The following values are all machine-learning estimates of the named functional's results, rather than calculations or measurements. Some random noise has been added.

ML-predicted HSE06 total vacancy-dopant binding energy for a complex of one vacancy and three Sn and one Zn on adjoining lattice sites in diamond-cubic Ge (Fd-3m) (remark: all defects neutral): 2.7 eV.
Method: ML-predicted HSE06; property: binding energy (positive if they attract) (between neutral defects); structure: C on Si's site next to interstitial Al in zinc-blende SiGe (F-43m, an ordered alloy); value: about 1.33 eV.
Going by ML-predicted HSE06, the binding energy Eb (positive if bound) for neutral pair from neutral constituents for the (V_Si–Sr_Ge) defect complex in zinc-blende Si0.5Ge0.5 (F-43m, ordered arrangement of the alloy atoms) should be about 3.35 eV.
Estimated binding energy (positive if they attract) (between neutral defects) for a F–Pd defect pair (FGe–PdSi) in zinc-blende Si0.5Ge0.5 (alloy with ordered site occupancy) (ML-predicted HSE06): about 2.68 eV.
With ML-predicted HSE06, the vacancy-dopant cluster binding energy (amount by which the neutral cluster lies below all its isolated neutral parts) for the vacancy-centred B2AsV cluster in silicon is about 3.0 eV.
With ML-predicted HSE06, the association energy (energy cost of separating the pair) for neutral defects for the ($\mathrm{Co_{Si}}$–$\mathrm{Mo_{Si}}$) defect complex in silicon-I is 1.2 eV.
